Formula, Space group, Theory, D(E_F) [per eV per atom]
Ca3Tc3Ga, C2/m, ML-DFT (r2SCAN), 0.588
Sr3In2Sn9, Immm, ML-DFT (r2SCAN), 0.395
CaCu2AlGa, P4/nmm, ML-DFT (r2SCAN), 0.459
Cr2CoIr, P4/mmm, ML-DFT (r2SCAN), 1.00
ZrAu2Pt5, Fmmm, ML-DFT (r2SCAN), 0.429
Ba8PdBi5, I-4, ML-r²SCAN+rVV10, 0.75
Rh4MgSn5, P4/mmm, ML-DFT (r2SCAN), 0.383
Ga2HfZn5B2, P4/mbm, ML-DFT (r2SCAN), 0.208
Sc3TiPt4, Im-3m, ML-DFT (r2SCAN), 0.74
Ca2AlGa2SnPd2, Cm, ML-DFT (r2SCAN), 0.341
LaNi8Ga2, C2/m, ML-DFT (r2SCAN), 0.75
Hf2Pd5Ga4, Fmmm, ML-DFT (r2SCAN), 0.422